Calculated results with some random noise added

approximate HSE run on monoclinic hafnia, migration of the Ti_Hf–V_Hf pair, net charge -4 finished: migration barrier (along [0 0 1]) = 1.99 eV